ML-GW (G0W0 from HSE06) predicts that rhombohedral Ag3TbTe3 [R-3] (remark: 4f levels left out) has an estimated band gap of 1.9 eV. ML-HSE06 predicts that Fe5O4S [R3m] has an estimated band gap of 1.8 eV. ML-HSE06 gives rhombohedral LuHCl [R-3m] an estimated band gap of 0.0 eV. ML-HSE06 predicts that triclinic Sc18Be5Br30Cl4 [P-1] has an estimated band gap of 0.9 eV. ML-HSE06 predicts that monoclinic K2FeMoF11 [Cm] has an estimated band gap of 4.0 eV. ML-HSE06 gives tetragonal Nb7MoN12 [P4/mmm] an estimated band gap of 0.0 eV. ML-HSE06 predicts that tetragonal KMgAsO4 [I-4] has an estimated band gap of 5.9 eV. ML-HSE06 gives trigonal GaSiCN [P3m1] an estimated band gap of 4.1 eV. ML-G0W0 with spin-orbit coupling predicts that Eu2Sn2O7 [Imma] has an estimated band gap of 3.1 eV. ML-HSE06 gives C14H22O8As2S2 [P-1] an estimated band gap of 4.5 eV. ML-HSE06 gives Sc4GaS3 [Pm-3m] an estimated band gap of 0.0 eV. ML-HSE06 gives orthorhombic Tl3Pd15Pt6RhO2 [Amm2] an estimated band gap of 0.0 eV. ML-HSE06 predicts that monoclinic KTl3Ce2S6 [C2/m] has an estimated band gap of 1.5 eV. ML-HSE06 gives Na6MnI8 [Fm-3m] an estimated band gap of 4.2 eV. ML-HSE06 gives monoclinic Ti5WO13 [P2/m] an estimated band gap of 3.0 eV. ML-HSE06 gives Ba4Al3F17 [P1] an estimated band gap of 9.5 eV. ML-HSE06 predicts that orthorhombic V2Fe7Co3Ir7 [Imm2] has an estimated band gap of 0.0 eV. ML-HSE06 predicts that orthorhombic SrCa2WN4 [Pmn21] has an estimated band gap of 3.7 eV. ML-HSE06 gives orthorhombic KNiIrF6 [Imma] an estimated band gap of 3.5 eV. ML-HSE06 predicts that monoclinic RaSrO4 [C2] has an estimated band gap of 4.6 eV. ML-HSE06 gives rhombohedral Ni6MnNb4O18 [R-3m] an estimated band gap of 3.2 eV. ML-DD-RSH-CAM with spin-orbit coupling predicts that monoclinic C4H3NO3 [P21/c] has an estimated band gap of 5.5 eV. ML-HSE06 predicts that cubic Ga3Al3O8 [Fd-3] has an estimated band gap of 3.8 eV. ML-DD-r2SCANH with spin-orbit coupling predicts that cubic Ca2RhTaO6 [Fm-3m] has an estimated band gap of 3.6 eV.